Estimates from a network trained on simulations for possibly hypothetical materials

[ML-r2SCAN+rVV10] Bi(0001)/CuAl2-type Ta2B(101) (remark: this method failed a lab check): work of separation = 2.12 J/m²
[ML-r2SCAN+rVV10] Pt(111)/CrB-type TaB(101) (remark: this method failed a lab check): work of separation = 4.78 J/m²
[ML-r2SCAN+rVV10] Cr(110)/V-terminated A15-type V3Si(001) (remark: this method failed a lab check): work of separation = 4.19 J/m²
[ML-r2SCAN+rVV10] Re(0001)/C(0001) (graphite type) (remark: this method failed a lab check): work of separation = 0.79 J/m²
[ML-r2SCAN+rVV10] K(110) on MoO2(100) (tugarinovite structure) (remark: this method failed a lab check): work of separation = 1.16 J/m²
[ML-r2SCAN+rVV10] Li(110)/orthorhombic perovskite-type CaZrO3(001) (remark: this method failed a lab check): work of separation = 1.18 J/m²
[ML-r2SCAN+rVV10] Ga(010)/fluorite-type CaF2(111) (remark: this method failed a lab check): work of separation = 0.26 J/m²
[ML-r2SCAN+rVV10] Mg(0001) on Mo2N(001) (anti-anatase structure) (remark: this method failed a lab check): work of separation = 2.19 J/m²